Estimates, from a fitted model

For each compound: ML-estimated characteristic Debye temperature [K]; ML-estimated polycrystalline bulk modulus [GPa]; ML-estimated volume per atom [Å³]
RbInTe$_2$ 141 17.4 36.9
HfNbIn 251 126 20.4
SmLuTe 197 60 28.4
CaCu$_2$SnSe$_4$ 211 44.9 24.6
Ti$_2$Co$_5$H$_4$O$_{10}$ 512 124 9.32
Cs$_2$K$_2$Ba$_2$NaSb$_3$ 142 17.4 41.8
Ba3Sc3Ga2Pb3Au3 193 54 26.5
AlMoC 564 196 12.10
NiAs3 328 109 17.59
Ag0.68Bi0.32 162 73 21.3
LuAs2Pt 230 122 18.81
Ga$_2$NiSe$_4$ 215 39.1 22.4
LaCuC$_2$ (#38) 405 109 15.19
Fe$_{1.21}$Rh$_{0.79}$ 360 179 13.23
ZrNi2Ge 340 157 14.10
Al8Co17Cr17Pt8Fe17Ni33 404 180 12.06
Ga$_6$S$_{10}$Mg (#152) 303 46.2 21.5
SrMgS 332 47.9 25.3
YbP12Os4 472 185 15.29
NdCuNiC$_4$ 408 122 12.54
Pd$_{0.19}$Rh$_{0.81}$ 443 251 13.93
B$_{0.2}$Ga$_{0.8}$As (#216) 366 85 20.7
Hg2H3Cl7 130 14.0 22.5
Cr3Os0.4Ir0.6 447 235 12.79
Pr$_7$Ni$_{5.96}$Ge$_{2.04}$In$_6$ 240 75 21.7
Y$_3$Au 183 56 28.2
Fe$_{14}$Ir$_3$ 371 172 12.56
Nb0.8Hf0.2 (Im-3m) 229 151 18.82
V0.958Nb0.1053Ta0.0067Sn0.93 372 117 18.01
Ti$_4$Pd$_2$S 305 158 15.51
Ti$_2$BS 651 164 13.09
Na2SrGeSe4 212 28.8 26.2